Estimates for ideal, clean interfaces

Calculations on Cmc21 MoP2(010) on P6/mmm NbB2(10-11) with ML-r²SCAN+rVV10 yield an ideal work of separation of 1.57 J/m².